# Output of a DFT surrogate (not calculations)

AuGa15As15I (Pm) by ML-HSE06 hybrid DFT => predicted E_gap 0.64 eV
BaIn2PaBr8 (P2/m) by ML-HSE06 hybrid DFT => predicted E_gap 2.86 eV
Tb3CuPbTe7 (P63) by ML-HSE06 hybrid DFT (remark: 4f levels left out) => predicted E_gap 0.09 eV
CuAlTiS4 (Imma) by ML-HSE06+D3 => predicted E_gap 0.52 eV